C₄H₁₀MnKN₂O₇ [#13] | ML-r2SCAN+U+rVV10 | hole mass: 14.0 m_e
TiNi2Ga on O-terminated diamond(001) | ML-r2SCAN with HSE06 band edges (remark: this method failed a lab check) | electron barrier: 3.03 eV
Cs2NaAsS4 [C2/m] | ML-r2SCAN+rVV10 | electron effective mass: 1.04 m_e
C₁₆H₁₄N₄O₆ [#14], neutral N vacancy defect (Vac(N)), N-rich chemical potentials | ML-r²SCAN | formation energy: 0.92 eV
Pd₃Sc₂S₆ [#229], Pd vacancy defect (Vac(Pd)), Δμ at the growth limit of lowest defect ΔH_f | ML-r2SCAN with HSE06 band edges (remark: further charges may be stable) | formation energy with Fermi level in mid gap: 1.30 eV
TlSrTeCl [#189] | ML-HSE | estimated band gap: 2.18 eV
KMnSe₂ [#122], (102) facet | ML-r2SCAN+rVV10 | work function: 4.58 eV
Y₁₄Zn₃Sn₇Te₄Se₂₈ [#166] | ML-r2SCAN+rVV10 | shear modulus: 21.2 GPa
PtTe/GaSe monolayer contact | ML-r2SCAN+rVV10 with HSE06 band edges (remark: this method failed a lab check) | electron barrier: 1.36 eV
Ge₂₄Sb₁₅Sn₇Te₅₄ glass | ML-r2SCAN+rVV10 (remark: a learned potential made the glass) | Young's modulus: 24.8 GPa
RhNiP [Fm-3m], (111) surface | ML-RPBE | adsorption energy of H by RPBE: -0.06 eV
AgGa₃As₂Te₂ [#115], Ag vacancy diffusion, ion charge: 1, path: the easiest | ML-r2SCAN+rVV10 on a learned potential's paths | migration barrier: 0.54 eV
CeNiPdAs₂ [#129], (101) facet | an ML model of the study of adsorption in HSE06+D4 (starting from r2SCAN+rVV10's structures) | adsorption energy of CO by HSE06+D4: -1.40 eV
Hf(N₃)₂ [#5] | ML-r2SCANh | estimated band gap: 2.97 eV
PbZr3O8 [P21/m] | ML-r²SCAN | electron effective mass: 0.84 m_e
Sn [I41/amd], dilute Fe solute | ML-r²SCAN | heat of solution from its element: 1.41 eV
Ir (100)/BiOBr monolayer contact | ML-r2SCAN+rVV10 | unrelaxed work of separation: 0.71 J/m²
Si0.3125Ge0.6875/Si0.53125Ge0.46875 on Si0.75Ge0.25(001) | ML-HSE06 + spin-orbit coupling (remark: this method failed a lab check) | hole barrier from the first layer into the second: 0.24 eV
MgHf₄C₃N₂ [#166] | ML-GGA-PBEsol | shear modulus: 172 GPa
NpPtSb [#216] | ML-r²SCAN | electronic permittivity by r2SCAN: 20.8
ordered Ta₀.₂Nb₀.₈S₂ [#1] | ML-r2SCAN+rVV10 | plasma frequency: 1.52 eV
ZnGa2SnP4 [I-42m], Sn vacancy | ML-r2SCAN with HSE06 band edges (remark: further charges may be stable) | transition level above valence band (0/-1): 1.44 eV
NbIr on InGaP2(110) | ML-r²SCAN | interface energy: 0.65 J/m²
Al₀.₆₅Si₀.₂₅B₀.₁OxNy glass (N/(N+O) = 0.32) | ML-r2SCAN+rVV10 (remark: a learned potential made the glass) | density: 2.92 g/cm³
Ti₃WIr₂ [#65] | ML-r²SCAN | plasma frequency: 3.45 eV
LaAuS₂ [#58] | ML-r2SCAN+rVV10 | bulk modulus: 56 GPa
V₃Pd₆Pt₂ [#2] | ML-r²SCAN | shear modulus: 75 GPa
CdSnO₃ [#62], Cd/Sn site exchange, charge: 0 | ML-r²SCAN | energy to exchange two nearby atoms: 1.83 eV
glassy Au₃₁Ni₆₉ | ML-r²SCAN (remark: a learned potential made the glass) | density: 13.12 g/cm³
CaP₂ [#33] | ML-r²SCAN | mean linear thermal expansion at 300 K: 10.9 ppm/K
MnZn₆Fe₅Ag₅Au [#71] | ML-r²SCAN | plasma frequency: 4.78 eV
N in Mo at 550 K | ML-r²SCAN | free energy of segregation to grain boundaries: -2.17 eV